SnNi3Ti (Cmcm) by ML-r2SCAN meta-GGA → unscreened plasma energy (minimum over polarisation directions) 2.40 eV
NiAu3Bi8 (R-3) by ML-r2SCAN meta-GGA → unscreened plasma energy (minimum over polarisation directions) 4.55 eV
Cu2Ir3Sr (P6/mmm) by ML-r2SCAN meta-GGA → unscreened plasma energy (minimum over polarisation directions) 2.79 eV
Zr5Sc3In2As2Pd2 (P-4) by ML-r2SCAN meta-GGA → unscreened plasma energy (minimum over polarisation directions) 1.42 eV
Pd3CoLa2As4 (P4mm) by ML-r2SCAN meta-GGA → unscreened plasma energy (minimum over polarisation directions) 2.39 eV
GaAgSr2 (Amm2) by ML-r2SCAN meta-GGA → unscreened plasma energy (minimum over polarisation directions) 2.27 eV
ScCu8Ga4 (Pmna) by ML-r2SCAN meta-GGA → unscreened plasma energy (minimum over polarisation directions) 4.32 eV
RhHf4N2 (Cmcm) by ML-r2SCAN meta-GGA → unscreened plasma energy (minimum over polarisation directions) 2.26 eV
Ag3AuY4 (Immm) by ML-r2SCAN meta-GGA → unscreened plasma energy (minimum over polarisation directions) 4.10 eV
Al8Ru2Pd (Imm2) by ML-r2SCAN meta-GGA → unscreened plasma energy (minimum over polarisation directions) 2.97 eV
Zn2Ir5 (C2/c) by ML-r2SCAN meta-GGA → unscreened plasma energy (minimum over polarisation directions) 2.68 eV
SrLa2Ag4Ge2Ir2 (Imm2) by ML-r2SCAN meta-GGA → unscreened plasma energy (minimum over polarisation directions) 2.37 eV
Ti5Hf3 (Cmcm) by ML-r2SCAN meta-GGA → unscreened plasma energy (minimum over polarisation directions) 2.78 eV
PtFe3 (P2/m) by ML-r2SCAN meta-GGA → unscreened plasma energy (minimum over polarisation directions) 5.76 eV
CuPt2 (Pnma) by ML-r2SCAN meta-GGA → unscreened plasma energy (minimum over polarisation directions) 3.67 eV
Rh5HfP (P4/mmm) by ML-r2SCAN meta-GGA → unscreened plasma energy (minimum over polarisation directions) 4.63 eV
Rh3AgZnZr (P-3m1) by ML-r2SCAN meta-GGA → unscreened plasma energy (minimum over polarisation directions) 3.82 eV
NiAg2Sr6 (Fmmm) by ML-r2SCAN meta-GGA → unscreened plasma energy (minimum over polarisation directions) 2.86 eV
Pt3Pd4Ga2Ti8 (C2/m) by ML-r2SCAN meta-GGA → unscreened plasma energy (minimum over polarisation directions) 2.06 eV
CaScNi2Si (Imm2) by ML-r2SCAN meta-GGA → unscreened plasma energy (minimum over polarisation directions) 2.22 eV
Rh4Fe3Ge (P4/mmm) by ML-r2SCAN meta-GGA → unscreened plasma energy (minimum over polarisation directions) 3.46 eV
SnGaCu4 (Cmcm) by ML-r2SCAN meta-GGA → unscreened plasma energy (minimum over polarisation directions) 5.64 eV
Y6NiSe3S2 (C2/m) by ML-r2SCAN meta-GGA → unscreened plasma energy (minimum over polarisation directions) 1.92 eV
PdAgTe2 (Immm) by ML-r²SCAN+rVV10 → unscreened plasma energy (minimum over polarisation directions) 4.09 eV
W3Pd4InNb3Pm (Cm) by ML-r2SCAN meta-GGA → unscreened plasma energy (minimum over polarisation directions) 2.38 eV
Sn8HfAs5Se3 (P6/mmm) by ML-r²SCAN+rVV10 → unscreened plasma energy (minimum over polarisation directions) 2.30 eV
Sc4ZnSr (P2_1/m) by ML-r2SCAN meta-GGA → unscreened plasma energy (minimum over polarisation directions) 1.11 eV
Sc4GeN2S (P4/mmm) by ML-r2SCAN meta-GGA → unscreened plasma energy (minimum over polarisation directions) 1.73 eV
Nb3Zn2Co2NiSb6 (R-3) by ML-r2SCAN meta-GGA → unscreened plasma energy (minimum over polarisation directions) 1.65 eV
PbTiV (P6_3/mmc) by ML-r2SCAN meta-GGA → unscreened plasma energy (minimum over polarisation directions) 1.95 eV
AgCoMg (Imma) by ML-r2SCAN meta-GGA → unscreened plasma energy (minimum over polarisation directions) 4.30 eV
VRuCdF (P4/nmm) by ML-r2SCAN meta-GGA → unscreened plasma energy (minimum over polarisation directions) 0.86 eV